Approximate values from a learned model for known or invented materials (not simulated directly).

[ML-r²SCAN] Ba₄P₃ [Pbam]: F_vib(200 K) = -11.5 meV/atom